Estimates for ideal, clean interfaces

film of Ni3C(10-14) on Pt5Se4(001) by surrogate r2SCAN+rVV10 => work per unit area to separate the interface into two free surfaces 2.9 J/m²
film of NbFeSb(110) on CuRhO2(01-12) by surrogate r2SCAN+rVV10 => work per unit area to separate the interface into two free surfaces 2.8 J/m²
film of Ni3Sn4(001) on VRh3(110) by surrogate r2SCAN+rVV10 => work per unit area to separate the interface into two free surfaces 3.6 J/m²
film of VNi3(112) on CuGaSe2(101) by surrogate r2SCAN+rVV10 (remark: this method failed a lab check: work of separation) => work per unit area to separate the interface into two free surfaces 2.2 J/m²
film of LiGa(100) on cubic TaN(100) by surrogate r2SCAN+rVV10 => work per unit area to separate the interface into two free surfaces 1.6 J/m²
film of CrO2(110) on cubic SrZrO3(110) by surrogate r2SCAN+rVV10 (remark: this method failed a lab check: work of separation) => work per unit area to separate the interface into two free surfaces 1.2 J/m²
film of TiAl(001) on BiF3(010) by surrogate r2SCAN+rVV10 (remark: this method failed a lab check: work of separation) => work per unit area to separate the interface into two free surfaces 3.4 J/m²
Pm-3m NbIr3(111) on R-3m PtCoO2(0001) by surrogate r2SCAN+rVV10 => work per unit area to separate the interface into two free surfaces 6.5 J/m²
VN(110) (rock salt structure) with a Zn(0001) overlayer by surrogate r2SCAN+rVV10 (remark: this method has passed no lab check, and failed one on pairs that react) => reversible work per unit area to separate the interface into two free surfaces 2.1 J/m²
film of HfSe3(001) on LaSeF(10-10) by surrogate r2SCAN+rVV10 => work per unit area to separate the interface into two free surfaces 0.3 J/m²
Li3PO4(010) (lithiophosphate structure) with a Mo(110) overlayer by surrogate r2SCAN+rVV10 (remark: this method failed a lab check: a work of adhesion's change between two substrates) => reversible work per unit area to separate the interface into two free surfaces 0.7 J/m²
Fm-3m Au(100) on F-43m BAs(100) by surrogate r2SCAN+rVV10 (remark: this method failed a lab check: work of separation) => work per unit area to separate the interface into two free surfaces 2 J/m²
film of V3Si(111) on CaI2(0001) by surrogate r2SCAN+rVV10 (remark: this method failed a lab check: work of separation) => work per unit area to separate the interface into two free surfaces 0.4 J/m²
Pm-3m TiRe(111) on Pm-3m HoRh(110) by surrogate r2SCAN+rVV10 => work per unit area to separate the interface into two free surfaces 3.7 J/m²
film of ScSi(010) on TaGe2(10-11) by surrogate r2SCAN+rVV10 => work per unit area to separate the interface into two free surfaces 2.3 J/m²
film of hexagonal Co(0001) on Nb3S4(11-20) by surrogate r2SCAN+rVV10 => work per unit area to separate the interface into two free surfaces 1.9 J/m²